| Compound | Space group | System | Method | Remark | Result |
|---|---|---|---|---|---|
| NbPt$_2$ on top of Si(100), with interfacial Al | - | - | ML-DFT (r2SCAN) | - | interface energy E$_{int}$ 0.00 J m⁻² |
| FeNiP2 | P63/mmc | (10-14) surface | ML-BEEF-vdW, on RPBE's structures | - | O adsorption energy (BEEF-vdW) 0.00 eV |
| Ti$_3$Mg/amorphous Al$_2$O$_3$ stack, with 4.5 O/nm² at the interface | - | - | ML-DFT (r2SCAN) | a learned potential made the glass; this method failed a lab check | effective metal work function 3.48 eV |
| Hf4Fe4Ge3Si4 | I4/mmm | - | ML-DFT (r2SCAN) | - | bulk elastic modulus 154 GPa |
| InMo$_4$Na$_5$O$_{16}$ | C2/c, No. 15 | - | ML-DFT (r2SCAN) | - | hole effective mass m$_h$* 16.0 m0 |
| non-crystalline La$_{0.62}$Al$_{0.33}$Si$_{0.05}$O$_{1.525}$ | - | - | ML-r2SCAN with HSE06's shift | a learned potential made the glass; this method failed a lab check | predicted Tauc band gap 5.48 eV |
| LaCo5 on β-Ga2O3(100) | - | - | ML-r2SCAN with HSE06 band edges | this method failed a lab check | Schottky barrier to the conduction band 0.16 eV |
| single-layer WSe$_2$ in contact with AuAl$_2$(111) | - | - | ML-r2SCAN+rVV10 with HSE06 band edges | this method failed a lab check | Schottky barrier to the conduction band 0.73 eV |